Machine-learning estimates, not calculations

Task: estimate the ML-r2SCAN+rVV10 result for a K(110)/HfO2(−111) (baddeleyite type) stack (remark: this method failed a lab check: a work of adhesion's change between two substrates).
Answer: work of separation (WoS) 0.64 J/m²

Task: estimate the ML-r2SCAN+rVV10 result for tetragonal MnPd(110) deposited on orthorhombic SrSn(111).
Answer: work of interfacial separation 1.87 J/m²

Q: What does ML-r2SCAN+rVV10 give for trigonal SrMg2Sb2(0001) deposited on cubic GeTe(111)?
A: The work of interfacial separation is 0.54 J/m².

Q: What does ML-r2SCAN+rVV10 give for F-43m LiAlSi(110) on P4/nmm LaCuOSe(100)?
A: The work of interfacial separation is 1.13 J/m².

Q: What does ML-r2SCAN+rVV10 give for hexagonal Zn(10-10) deposited on tetragonal Sn(100)?
A: The work of interfacial separation is 0.97 J/m².

Task: estimate the ML-r2SCAN+rVV10 result for P63/mmc Re(10-11) on Immm Sr2PdO3(001) (remark: this method failed a lab check: work of separation).
Answer: work of interfacial separation 1.72 J/m²

Q: What does ML-r2SCAN+rVV10 give for Fm-3m LaH2(111) on Pnma BaCu2Se2(101) (remark: this method failed a lab check: work of separation)?
A: The work of interfacial separation is 1.42 J/m².

Task: estimate the ML-r2SCAN+rVV10 result for antifluorite Rh2P(111) deposited on tetragonal CoPt(100).
Answer: work of interfacial separation 3.15 J/m²

Task: estimate the ML-r2SCAN+rVV10 result for Fm-3m TaC(100) on P4/mmm FePt(101).
Answer: work of interfacial separation 2.59 J/m²

Task: estimate the ML-r2SCAN+rVV10 result for monoclinic Nb6C5(110) deposited on hexagonal Ho(10-10).
Answer: work of interfacial separation 3.72 J/m²

Q: What does ML-r2SCAN+rVV10 give for P42/mnm V8N(110) on Pm-3m Ti3AlC(100)?
A: The work of interfacial separation is 4.24 J/m².

Task: estimate the ML-r2SCAN+rVV10 result for Pm-3m YB6(110) on Fm-3m ThO2(110) (remark: this method failed a lab check: work of separation).
Answer: work of interfacial separation 2.55 J/m²

Q: What does ML-r2SCAN+rVV10 give for orthorhombic Na3AgO2(110) deposited on cubic ZnTe(100)?
A: The work of interfacial separation is 0.96 J/m².

Q: What does ML-r2SCAN+rVV10 give for I4/mcm SrS2(100) on I-42m Cu2HgSiTe4(103)?
A: The work of interfacial separation is 0.69 J/m².

Q: What does ML-r2SCAN+rVV10 give for B32 LiGa(111) deposited on palmierite-type Ba3P2O8(0001) (remark: this method failed a lab check: work of separation)?
A: The work of interfacial separation is 0.62 J/m².

Task: estimate the ML-r2SCAN+rVV10 result for cubic GaSb(110) deposited on orthorhombic CaCl2(100).
Answer: work of interfacial separation 0.21 J/m²

Task: estimate the ML-r2SCAN+rVV10 result for hexagonal perovskite Ba5Nb4O15(0001) deposited on rhombohedral AlF3(10-14).
Answer: work of interfacial separation 0.58 J/m²

Task: estimate the ML-r2SCAN+rVV10 result for cubic TiN(100) deposited on cubic NdSe(100).
Answer: work of interfacial separation 1.19 J/m²

Task: estimate the ML-r2SCAN+rVV10 result for hexagonal NiSb(10-11) deposited on cubic Ag2MoO4(110) (remark: this method failed a lab check: work of separation).
Answer: work of interfacial separation 1.39 J/m²

Q: What does ML-r2SCAN+rVV10 give for tetragonal NbAs(103) deposited on hexagonal Nb2GaC(0001)?
A: The work of interfacial separation is 3.83 J/m².

Task: estimate the ML-r2SCAN+rVV10 result for an Ir(111)/wurtzite-structured BeO(11−20) stack (remark: this method failed a lab check: a work of adhesion's change between two substrates).
Answer: work of separation (WoS) 0.84 J/m²

Q: What does ML-r2SCAN+rVV10 give for cubic VH2(111) deposited on trigonal BaSb2O6(10-11) (remark: this method failed a lab check: work of separation)?
A: The work of interfacial separation is 1.86 J/m².

Task: estimate the ML-r2SCAN+rVV10 result for hexagonal Sc2O2S(0001) deposited on apatite Ca5P3O12F(0001).
Answer: work of interfacial separation 0.71 J/m²

Task: estimate the ML-r2SCAN+rVV10 result for chalcopyrite MgGeAs2(001) deposited on cubic ZnTe(110).
Answer: work of interfacial separation 0.72 J/m²